Crystal  Symmetry  System  Functional  Remark  Result
chromium in molybdenum at 500 K  -  -  ML-r²SCAN  -  Gibbs free energy of grain boundary segregation -0.43 eV
interface of BaTixGe1−xO3 (x = 0.5) with AgTaO3 (substrate: PbSn0.5Ti0.5O3(001))  -  -  an ML model of a dielectric-dependent hybrid+SOC  this method failed a lab check  E_v(BaTi0.5Ge0.5O3) - E_v(AgTaO3) -0.44 eV
HfB12(110) (Fm-3m)/HfO2(100) (P42/nmc), fit 2  -  -  ML-r2SCAN+rVV10 with HSE06 band edges  this method failed a lab check  n-type Schottky barrier height 2.10 eV
Cu2HgTeS4  I-42m  neutral Te vacancy defect (VTe), under tellurium-rich conditions  ML-r²SCAN  -  defect formation energy 0.91 eV
a-SiO2/a-HfO2 heterostructure with a ternary oxide interlayer of 75 cation% Yb and 25 cation% Ga  -  -  ML-r²SCAN  a learned potential made the glass; this method failed a lab check; the HfO2 is largely crystalline  ΔV_T -0.182 V
a-ZrO2 with a VMo3 overlayer  -  -  ML-r²SCAN  a learned potential made the glass; this method failed a lab check  effective work function 3.98 eV
non-crystalline GaLaOx (Ga:La = 87:13)  -  -  ML-r²SCAN  a learned potential made the glass  formation energy E_f -2.44 eV per atom
YU2SbN3  P21  N and Y on each other's sites, charge: 0  ML-r²SCAN  -  ΔE for site exchange of a nearby atom pair 8.65 eV
La3HfBi5  P63/mcm  (0001) face  ML-r2SCAN+rVV10  -  WF 3.63 eV
Co(0001) coating on CrB-type VB(111)  -  -  ML-r2SCAN+rVV10  this method failed a lab check  interfacial cleavage energy 4.75 J/m^2
non-crystalline silicon calcium oxynitride (Si0.51Ca0.49O0.755N0.503)  -  -  ML-r²SCAN  a learned potential made the glass  static dielectric constant ε_0 11.1
non-crystalline Ga0.45Si0.22Se0.21S0.12  -  -  ML-HSE  a learned potential made the glass  predicted band gap excluding tail states 2.18 eV
MnHfO4  P2/m  -  ML-r2SCAN, quasi-harmonic to first order  -  r2SCAN-calculated average linear thermal expansivity at T = 300 K 4.9 ppm/°C
MgZn2-type PrOs2  -  -  ML-r²SCAN  -  room-temperature resistivity 90 μΩ·cm
Zn2CaO3  Pmmn  (0 0 1) face, from the bulk band edges  ML-HSE  -  ionization energy 5.62 eV
Zn3(OH)2F4  P21  at 300 K  ML-r²SCAN  -  monoisotopic lattice thermal conductivity 2.75 W/mK